Within ML-r²SCAN+rVV10, K2CeCuCl8 (space group P-1) is found to have a separation between the lowest conduction band and the next one of the same spin of 0.04 eV.
Within ML-r²SCAN+rVV10, Rb₃Mg₂UTe₆ (space group C2/m, No. 12) is found to have a separation between the lowest conduction band and the next one of the same spin of 0.01 eV.
Sn3MnTa2O9 (space group P-3m1) was studied in ML-r²SCAN+U, where its separation between the lowest conduction band and the next one of the same spin equals 0.18 eV.
Within ML-r²SCAN+U+rVV10, RbMnSbCl₆ (space group P312, No. 149) is found to have a separation between the lowest conduction band and the next one of the same spin of 0.15 eV.
K2RaU2PaCo2Se9 (space group P212121) was studied in ML-r²SCAN+rVV10, where its separation between the lowest conduction band and the next one of the same spin equals 0.01 eV.
Ba₂CuMo₂F₁₄ (space group C2/c, No. 15) was studied in ML-r²SCAN+U, where its separation between the lowest conduction band and the next one of the same spin equals 0.01 eV.
Mn₂AlAsO₆ (space group Pbcn, No. 60) was studied in ML-r²SCAN+U, where its separation between the lowest conduction band and the next one of the same spin equals 1.00 eV.
Tl3Mn2SnCl9 (space group P-3m1) was studied in ML-r²SCAN+U+rVV10, where its separation between the lowest conduction band and the next one of the same spin equals 0.19 eV.
Within ML-r²SCAN+rVV10, C₁₆F₂₀CuO₁₀ (space group P-1, No. 2) is found to have a separation between the lowest conduction band and the next one of the same spin of 1.05 eV.
Within ML-r²SCAN+U, K₃Sr₄Fe₅F₂₃ (space group P1, No. 1) is found to have a separation between the lowest conduction band and the next one of the same spin of 0.04 eV.
NaMnO2 (space group P21/m) was studied in ML-r²SCAN+U, where its separation between the lowest conduction band and the next one of the same spin equals 0.37 eV.
Within ML-r²SCAN, CeY₂Nb₃O₁₂ (space group C2/c, No. 15) is found to have a separation between the lowest conduction band and the next one of the same spin of 0.01 eV.
Within ML-r²SCAN+U, Na₂Ni₂Al₁₂O₂₁ (space group C2/c, No. 15) is found to have a separation between the lowest conduction band and the next one of the same spin of 0.00 eV.
Within ML-r²SCAN, Sc₇Cr₄In₂Ga₃S₂₄ (space group R-3, No. 148) is found to have a separation between the lowest conduction band and the next one of the same spin of 0.04 eV.
Within ML-r²SCAN+rVV10, Na₂LaCeS₄ (space group P2/m, No. 10) is found to have a separation between the lowest conduction band and the next one of the same spin of 0.05 eV.
Within ML-r²SCAN+rVV10, C₁₁H₁₀BrCoN₃O₂ (space group P-1, No. 2) is found to have a separation between the lowest conduction band and the next one of the same spin of 0.04 eV.
MnIn₃GaF₁₀ (space group P2₁, No. 4) was studied in ML-r²SCAN+U, where its separation between the lowest conduction band and the next one of the same spin equals 0.51 eV.
LaNiNpO₆ (space group P-31c, No. 163) was studied in ML-r²SCAN+U, where its separation between the lowest conduction band and the next one of the same spin equals 0.00 eV.
Within ML-r²SCAN, Cs6RuAuO6 (space group Cmcm) is found to have a separation between the lowest conduction band and the next one of the same spin of 0.01 eV.
C₇H₉CoPO₇ (space group P-1, No. 2) was studied in ML-r²SCAN+U+rVV10, where its separation between the lowest conduction band and the next one of the same spin equals 0.06 eV.
Within ML-r²SCAN, BaRuSeO₆ (space group P312, No. 149) is found to have a separation between the lowest conduction band and the next one of the same spin of 0.06 eV.
Cs₂NaMoCl₆ (space group Fm-3m, No. 225) was studied in ML-r²SCAN+U, where its separation between the lowest conduction band and the next one of the same spin equals 0.24 eV.
Na₂Ni₂TeO₆ (space group P1, No. 1) was studied in ML-r²SCAN+U, where its separation between the lowest conduction band and the next one of the same spin equals 1.19 eV.
Within ML-r²SCAN, La₂Pm₄PaMoO₁₄ (space group P-1, No. 2) is found to have a separation between the lowest conduction band and the next one of the same spin of 0.12 eV.